Estimates for ideal, clean interfaces

P6/mmm SrPd5(0001) on Fm-3m Pb(100) by ML-r2SCAN+rVV10 → work of interfacial separation 2.63 J/m2
Fm-3m Ca(111)/Pm-3m CuAu3(111) interface by ML-r2SCAN+rVV10 → work of interfacial separation 2.63 J/m2